ML-HSE gives Sc2TiO5 [Pnma] (remark: without LO-TO splitting) a highest phonon wavenumber at q = 0 (without LO–TO splitting) of 864 1/cm.
ML-r2SCANh predicts that BaZn2AgF8 [#14] (remark: without LO-TO splitting) has a highest phonon wavenumber at q = 0 (without LO–TO splitting) of 509 1/cm.
ML-r2SCAN+U gives CoPtGa2O6 [#2] (remark: without LO-TO splitting) a highest phonon wavenumber at q = 0 (without LO–TO splitting) of 715 1/cm.
ML-r2SCAN+rVV10 predicts that Sr2AgP [#199] (remark: without LO-TO splitting) has a highest phonon wavenumber at q = 0 (without LO–TO splitting) of 211 1/cm.